Machine-learning estimates, not calculations

Crystal	Method	Work of separation [J/m²]
MgCu2-type HfMo2(110)/cubic V3Ge(110)	surrogate r²SCAN+rVV10	5.4
Pnnm In4Se3(010) on F-43m InP(100)	surrogate r²SCAN+rVV10	0.4
cubic MgAg(100)/β-Co(100)	surrogate r²SCAN+rVV10	2.5
tetragonal CuAu(001)/tetragonal Fe2B(101)	surrogate r²SCAN+rVV10	3.6
B2 TmTl(100)/body-centered cubic W(110)	surrogate r²SCAN+rVV10	3.3
body-centered cubic Ta(111)/hexagonal Ti2GaC(0001)	surrogate r²SCAN+rVV10	4
P21212 Pd7Se4(010) on P63/mmc AuSn(10-10)	surrogate r²SCAN+rVV10	1.9
P-4m2 Ga2AsP(100) [zincblende (110)] on P42/mnm NiF2(100)	surrogate r²SCAN+rVV10	0.4